Predictions of a model fitted to DFT (not simulated directly).

[ML-r2SCAN+rVV10] NaHoS2(10-14) covered by HgCdTe2(001) [zincblende (100)] (remark: this method failed a lab check): work of separation per unit area = 0.4 J/m²
[ML-r2SCAN+rVV10] BaSiO3(001) covered by NbIr(101) (remark: this method failed a lab check): work of separation per unit area = 1.1 J/m²
[ML-r2SCAN+rVV10] V2MoO8(010) covered by CdTe(110) (remark: this method failed a lab check): work of separation per unit area = 0.5 J/m²
[ML-r2SCAN+rVV10] Pna21 ZnGeN2(100) on Ibam SiSe2(110) (remark: this method failed a lab check): work of separation per unit area = 0.4 J/m²
[ML-r2SCAN+rVV10] ScNbO4(010) covered by Al(100) (remark: this method failed a lab check): work of separation per unit area = 0.9 J/m²
[ML-r2SCAN+rVV10] InSb(110) covered by Os(10-10) (remark: this method failed a lab check): work of separation per unit area = 2.6 J/m²
[ML-r2SCAN+rVV10] Pnma BeAl2O4(100) on 4H SiC(10-10) (remark: this method failed a lab check): work of separation per unit area = 2.4 J/m²
[ML-r2SCAN+rVV10] Ba2SnO4(001) covered by cubic CdS(110) (remark: this method failed a lab check): work of separation per unit area = 0.6 J/m²
[ML-r2SCAN+rVV10] hexagonal GaN(10-10) covered by hexagonal NbN(10-10) (remark: this method failed a lab check): work of separation per unit area = 1.3 J/m²
[ML-r2SCAN+rVV10] Ag3Sn(100) covered by cubic BN(110) (remark: this method failed a lab check): work of separation per unit area = 0.7 J/m²
[ML-r2SCAN+rVV10] Cu2O(110) covered by CuGaSe2(110), coincidence cell 2 (remark: this method failed a lab check): work of separation per unit area = 1.0 J/m²
[ML-r2SCAN+rVV10] CaSc2O4(100) covered by monoclinic Ga2O3(100) (remark: this method failed a lab check): work of separation per unit area = 1.0 J/m²